Compound  Theory  Remark  W_sep [J m-2]
Tl(0001)–ruthenium diboride-structured RuB2(210) interface  ML-r²SCAN+rVV10  this method failed a lab check  1.63